Machine-learning estimates for known or invented materials (not simulated directly).

With ML-HSE06, we obtain for the VSnBaF$_{6}$ (100) surface [#1] (from the bulk band edges) a VBM depth below vacuum of 4.45 eV. With ML-r2SCAN+rVV10, we obtain for ScSrRbCl$_{6}$ [#163] an electron band mass of 31 m0. With ML-HSE06 with spin–orbit coupling, we obtain for In0.1875Al0.8125As/In0.0625Ga0.9375As on GaAs(001) (remark: this method failed a lab check) a barrier height for electrons going from In$_{0.1875}$Al$_{0.8125}$As to In$_{0.0625}$Ga$_{0.9375}$As of -0.24 eV. With ML-HSE06, we obtain for a Mn$_{In}$ center in In$_{2}$SrSe$_{4}$ [#70] (remark: further charges may be stable) a transition level ε(+/0) measured from the VBM of 0.15 eV. Calculations on the Ag host with Sn solute at T = 400 K with ML-r2SCAN yield a grain boundary segregation free energy of -0.17 eV. Calculations on NbZr$_{2}$LuO$_{8}$ [#5] with ML-r2SCAN yield an electron band mass of 4.1 m0. With ML-r2SCAN+rVV10 with HSE06 band edges, we obtain for monolayer PtS2 on Ru(0001) (remark: this method failed a lab check) a Φ$_{Bn}$ of 1.26 eV. With ML-r2SCAN with HSE06 band edges, we obtain for the VIr$_{3}$/Ga$_{2}$AsSb (001) contact (remark: this method failed a lab check) a Φ$_{Bn}$ of 0.20 eV. With ML-r2SCAN+rVV10 with HSE06 band edges, we obtain for a GeSe (001)/NaI (110) stack a barrier height for holes going from GeSe to NaI of 1.44 eV. With ML-r2SCAN+rVV10, averaged at 300 K, we obtain for TiRaO$_{3}$ [#160] a ⟨m$_{h}$*⟩ of 2.18 m0. With ML-r2SCAN+rVV10, we obtain for ScKCaTe$_{3}$ [#11] an electron band mass of 0.68 m0. Calculations on a neutral Vac$_{Cu}$ center in CuBSeS [#33] (Cu-rich conditions) with ML-r2SCAN yield a defect formation energy of 0.17 eV.